Estimates, from a fitted model

Columns: ML-estimated lattice thermal conductivity [W/(m K)]; ML-estimated bulk modulus B [GPa]; ML-estimated melting point T_m [kelvins]; ML-estimated total thermal conductivity [W/(m K)]
NdSiSb 4.2 77 1600 11
NiGa3 1.9 102 800 32
SrAgSb0.5As0.5 1.4 48.7 1400 1.4
Sr3LaSb3 (strontium lanthanum antimonide) 1.2 41.9 1700 1.0
Mg3Bi0.49Sb1.5Se0.004S0.006 0.78 41.4 1200 1.2
SnBi3SbO7 1.0 62 1200 1.0
Mg0.05Cu2SnHg0.95Te4 1.1 48.3 880 1.5
Sm-Ga-Au compound SmGaAu 3.4 96 1500 10